Tl5InI6 [No. 12] was studied in ML-r2SCAN+rVV10, where its electron band mass equals 0.32 mₑ.